| Crystal | Functional | Remark | Band offset VBM(Si0.5625Sn0.4375) − VBM(GaAs0.375P0.625) [eV] |
|---|---|---|---|
| interface of Si0.5625Sn0.4375 with GaAs0.375P0.625, (001) orientation, at the in-plane lattice constant of GaP | ML-HSE06+SOC | this method failed a lab check | 0.88 |